Surrogate-model predictions

Calculations on a Pd(111) (Fm-3m)/ErAs(100) (Fm-3m) junction with surrogate r2SCAN+rVV10 yield a work of separation of 2.81 J/m².
Calculations on a Ga2Te5(100) (I4/m)/MnTe(0001) (P63/mmc) junction with surrogate r2SCAN+rVV10 yield a work of separation of 0.6 J/m².
With surrogate r2SCAN+rVV10, we obtain for a Bi4Se3(0001) (R-3m)/Ba3SnO(111) (Pm-3m) junction a work of separation of 1.31 J/m².
With surrogate r2SCAN+rVV10, we obtain for Cmmm BiTi8O7(010) on R-3m NaRhO2(0001) (remark: this method failed a lab check: work of separation) a work of separation of 0.81 J/m².
Calculations on Fm-3m Au(110) on Fm-3m ScB12(110) with surrogate r2SCAN+rVV10 yield a work of separation of 3.12 J/m².
Calculations on a LiTl(111) (Pm-3m)/Ag(111) (Fm-3m) junction with surrogate r2SCAN+rVV10 yield a work of separation of 1.48 J/m².
Calculations on a ZnSiN2(100) (Pna21)/Te3SeO8(001) (P-1) junction with surrogate r2SCAN+rVV10 yield a work of separation of 1.17 J/m².
Calculations on a TaB(010) (Cmcm)/Cu(111) (Fm-3m) junction with surrogate r2SCAN+rVV10 yield a work of separation of 4.17 J/m².
Calculations on a Nb(111) (Im-3m)/BaSnF6(11-20) (R-3) junction with surrogate r2SCAN+rVV10 (remark: this method failed a lab check: work of separation) yield a work of separation of 2.49 J/m².
Calculations on a Bi2Ru2O7(111) (Fd-3m)/BaNiF6(11-20) (R-3m) junction with surrogate r2SCAN+rVV10 (remark: this method failed a lab check: work of separation) yield a work of separation of 1.64 J/m².
Calculations on Cmcm CrB(021) on C2/m NbAs2(001) with surrogate r2SCAN+rVV10 yield a work of separation of 4.33 J/m².
Calculations on a Ho(10-10) (P63/mmc)/GaO2H(100) (Pnma) junction with surrogate r2SCAN+rVV10 (remark: this method failed a lab check: work of separation) yield a work of separation of 2.52 J/m².
Calculations on Y-terminated YB2(11−21) with a Ga(010) overlayer with surrogate r2SCAN+rVV10 (remark: this method has passed no lab check, and failed one on pairs that react) yield a work of separation of 2.22 J/m².
Calculations on a V(110) (Im-3m)/Sm2O2S(0001) (P-3m1) junction with surrogate r2SCAN+rVV10 (remark: this method failed a lab check: work of separation) yield a work of separation of 2.6 J/m².
With surrogate r2SCAN+rVV10, we obtain for an AlN(11-20) (P63mc)/CsCuO(100) (Cmcm) junction a work of separation of 1.36 J/m².
Calculations on a RhF3(01-12) (R-3c)/Si2N2O(100) (Cmc21) junction with surrogate r2SCAN+rVV10 yield a work of separation of 3.35 J/m².
Calculations on an InSe(0001) (P63/mmc)/Ba3P2O8(0001) (R-3m) junction with surrogate r2SCAN+rVV10 yield a work of separation of 0.23 J/m².
Calculations on P4/mmm MnPt(101) on P42/mnm ZnF2(101) with surrogate r2SCAN+rVV10 (remark: this method failed a lab check: work of separation) yield a work of separation of 1.27 J/m².
Calculations on a ZrB12(111) (Fm-3m)/Ba2PCl(01-12) (R-3m) junction with surrogate r2SCAN+rVV10 (remark: this method failed a lab check: work of separation) yield a work of separation of 1.05 J/m².
With surrogate r2SCAN+rVV10, we obtain for I41/amd YPO4(100) on Fm-3m Mg2Si(110) a work of separation of 1.27 J/m².
With surrogate r2SCAN+rVV10, we obtain for a Co(110) (Fm-3m)/Nb3B4(101) (Immm) junction a work of separation of 4.5 J/m².
Calculations on a CuSbS2(001) (Pnma)/Ca3Ti2O7(100) (Cmc21) junction with surrogate r2SCAN+rVV10 yield a work of separation of 0.57 J/m².
Calculations on Pm-3m SrTl(110) on Pnma SrY2O4(001) with surrogate r2SCAN+rVV10 (remark: this method failed a lab check: work of separation) yield a work of separation of 1 J/m².
Calculations on a NdAlO3(10-14) (R-3c)/ScNbO4(110) (P2/c) junction with surrogate r2SCAN+rVV10 yield a work of separation of 2.14 J/m².